Crystal	Theory	Remark	Work per unit area to separate the interface without relaxation [J m⁻²]
HfLa gate on a-HfSiO4, interfacial oxygen 7 nm⁻²	ML-r2SCAN	a learned potential made the glass	2.4
Pt3Sb gate on a-ZrO2, interfacial oxygen 2 nm⁻²	ML-r2SCAN	a learned potential made the glass	1.6